| Formula | Symmetry | Case | Functional | Remark | Result |
|---|---|---|---|---|---|
| tetragonal CuGaCl4 | P-42c | - | ML-DFT (r2SCAN) | - | ε_∞ (r2SCAN) 3.23 |
| LiOH (001) on top of cubic NbN (100) | - | - | ML-r2SCAN+rVV10 | this method failed a lab check | ideal work of separation 0.62 J m-2 |
| hexagonal Ca | P63/mmc | Sr as a dilute alloying solute | ML-DFT (r2SCAN) | - | impurity solution energy relative to its pure element 0.40 eV |
| SnC | P-3m1 | - | ML-DFT (PBEsol) | - | bulk modulus K 83 GPa |
| BaRu2O5 | Cmcm | (010) surface, from the bulk band edges | ML-hybrid DFT (HSE06) | - | ionization potential 4.46 eV |
| LuMg (110) on top of TiGe2 (010) | - | - | ML-r2SCAN+rVV10 | this method failed a lab check | ideal work of separation 2.69 J m-2 |
| orthorhombic MgGe3N4 | P212121 | N vacancy defect (Vac_N) | ML-r2SCAN with HSE06 band edges | further charges may be stable | (+1/0) charge transition level above the VBM 1.99 eV |
| GaSb–In0.25Ga0.75As0.75Sb0.25 heterointerface on a (001) InP substrate | - | - | ML-HSE06 + spin-orbit coupling | this method failed a lab check | CBO (second layer relative to the first layer) -0.70 eV |
| monolayer antimonene on Au(100) | - | - | ML-r2SCAN+rVV10 | - | unrelaxed work of adhesion 1.07 J m-2 |
| Sn–K–Zr–Si–O–N glass (29.6 at.% Sn, 8 at.% K, 3 at.% Zr, 1.7 at.% Si, 28.3 at.% O and 29.4 at.% N) | - | - | ML-r2SCAN+rVV10 | a learned potential made the glass | E_form -1.13 eV/atom |
| trigonal Be35MoO36 | P3m1 | - | ML-hybrid DFT (HSE06) | - | predicted E_g 2.23 eV |
| Zn4TeSe3 | P-43m | Co on Zn's site | ML-r2SCAN+rVV10 with HSE06 band edges | further charges may be stable | (+1/0) charge transition level above the VBM 0.01 eV |
| monoclinic Gd5Mo3W2O25 | P21/c | C at the O position (C_O) | an ML model of the study of a defect (r2SCAN, against HSE06's band edges) | further charges may be stable | energy of formation of the defect with the Fermi energy at the gap centre, in the growth limit that favours it 5.32 eV |
| triclinic Rb4AgCuTiF12 | P-1 | - | ML-hybrid DFT (HSE06) | - | clamped-ion dielectric permittivity ε(∞) 2.40 |
| AlGaSb2 (001) with a NbRh3 overlayer | - | - | ML-DFT (r2SCAN) | - | areal energy density of the interface 0.25 J m-2 |
| monoclinic Mg3TiO5 | P21/m | - | ML-DFT (r2SCAN) | - | ε_∞ (r2SCAN) 3.70 |
| monoclinic HgSeN | Pm | temperature: 300 | ML-r2SCAN+rVV10 | - | κ_L (avg., isotopically pure, 300 K, r2SCAN-BTE) 0.77 W m⁻¹ K⁻¹ |
| 4H-SiC channel with an a-Dy0.9Y0.1O1.5 dielectric | - | - | ML-r2SCAN with hybrid band edges | a learned potential made the glass; this method failed a lab check; 4f levels left out | electron tunneling barrier -0.27 eV |
| C6H6CeNO8S | P-1 | (100) surface | ML-r2SCAN+rVV10 | - | surface energy σ 0.35 J m-2 |
| In0.75Ga0.25As0.5P0.5/InAs on InAs(001) | - | - | ML-HSE06 + spin-orbit coupling | this method failed a lab check | VBO (first layer relative to the second layer) -0.02 eV |
| Zn16RuMo7O32 | P1 | - | ML-DFT (r2SCAN) | - | shear modulus G 43.0 GPa |
| LaZn5 (0001) contact to KN3 (112) | - | - | ML-r2SCAN+rVV10 with HSE06 band edges | this method failed a lab check | n-type SBH 2.16 eV |
| GaAs channel with an a-Ti0.7Sn0.3O2 dielectric | - | - | ML-r2SCAN with hybrid band edges | a learned potential made the glass; this method failed a lab check | electron tunneling barrier 0.54 eV |
| GeAsSe glass (atomic ratio Ge:As:Se = 54:41:5) | - | - | ML-r2SCAN+D3 | a learned potential made the glass | predicted E_gap (excl. tail states) 1.27 eV |
| monoclinic La8PtIn2 | C2/m | - | ML-DFT (r2SCAN) | - | bulk modulus K 38.5 GPa |
| orthorhombic Ca4Te3Po | Pmmm | - | ML-r2SCAN+rVV10 | - | electron effective mass m* 0.38 m_0 |
| CdS (0001) with a TiIr overlayer | - | - | ML-DFT (r2SCAN) | - | areal energy density of the interface -0.12 J m-2 |
| tetragonal AgCd2AlO4 | I-42m | (001) surface, from the bulk band edges | ML-DFT (r2SCAN) | - | ionization potential 5.02 eV |
| monoclinic MgMnScS4 | C2/c | - | ML-DFT (r2SCAN) | - | formation energy per atom -1.55 eV/atom |
| AuRhS2 | R3m | - | ML-r2SCAN+rVV10 | - | m_h* 1.06 m_0 |
| amorphous Ge47Te40Se13 | - | - | an ML model of a learned potential | - | density 5.24 g/cm^3 |
| monoclinic Sr2Ir3Be9 | C2/c | - | ML-DFT (r2SCAN) | - | plasma frequency ω_p 3.24 eV |